Surrogate-model predictions for materials that may not exist

[ML-r²SCAN+rVV10 with HSE06 band edges] Cd (0001)/1L InSe (remark: this method failed a lab check): φ_Bn = 0.05 eV